Estimated by a model fitted to DFT

{"formula": "F-43m BeTe(110) deposited on P4/nmm CaHBr(001)", "xc": "surrogate r2SCAN+rVV10", "work per unit area to separate the interface into two free surfaces [J m⁻²]": 0.18}